Machine-learning estimates, not calculations

## orthorhombic PtSi (101) on trigonal Ge2Sb2Te5 (0001)
ML-estimated r²SCAN+rVV10 results
remark: this method failed a lab check: work of separation
ideal work of separation (W_sep): 0.93 J m⁻²

## fcc Rh (111) on C15 YPt2 (111)
ML-estimated r²SCAN+rVV10 results
ideal work of separation (W_sep): 4.3 J m⁻²

## spinel Mg2GeO4 (111) on cubic Ba2MgWO6 (111)
ML-estimated r²SCAN+rVV10 results
ideal work of separation (W_sep): 3 J m⁻²

## orthorhombic MoP2 (111) on rhombohedral InGaZnO4 (11-20)
ML-estimated r²SCAN+rVV10 results
remark: this method failed a lab check: work of separation
ideal work of separation (W_sep): 1.34 J m⁻²

## tetragonal BaMoO4 (001) on α-NdB3O6 (10-1)
ML-estimated r²SCAN+rVV10 results
ideal work of separation (W_sep): 0.86 J m⁻²

## rutile RuO2 (110) on L10 MnPt (001)
ML-estimated r²SCAN+rVV10 results
ideal work of separation (W_sep): 3.71 J m⁻²

## cubic ThN (100) on cubic LaTe (100)
ML-estimated r²SCAN+rVV10 results
ideal work of separation (W_sep): 1.01 J m⁻²

## fcc Rh (111) on cubic KZnF3 (100)
ML-estimated r²SCAN+rVV10 results
remark: this method failed a lab check: work of separation
ideal work of separation (W_sep): 1.05 J m⁻²

## Pm-3m SrHg(100) on Fdd2 Sr3P4(100)
ML-estimated r²SCAN+rVV10 results
remark: this method failed a lab check: work of separation
ideal work of separation (W_sep): 1.59 J m⁻²

## L10 NbIr (110) on tetragonal SnO (001)
ML-estimated r²SCAN+rVV10 results
remark: this method failed a lab check: work of separation
ideal work of separation (W_sep): 1.82 J m⁻²

## P21212 Pd7Se4(110) on I-42d CuAlSe2(101)
ML-estimated r²SCAN+rVV10 results
remark: this method failed a lab check: work of separation
ideal work of separation (W_sep): 1.13 J m⁻²

## tetragonal InBi (001) on cubic BAs (100)
ML-estimated r²SCAN+rVV10 results
remark: this method failed a lab check: work of separation
ideal work of separation (W_sep): 0.88 J m⁻²